Surrogate-model predictions (not simulated directly):

We ran ML-r2SCAN meta-GGA on La3V4Ga3Cu2O21 (space group P213) and found that its estimated band-gap energy is 1.5 eV.
When the interface of SrHfO₃ with KNbO₃, strained to PrScO₃ (001) is calculated with an ML model of a dielectric-dependent hybrid+SOC (remark: this method failed a lab check), the VBM of SrHfO₃ relative to KNbO₃ is -0.5 eV.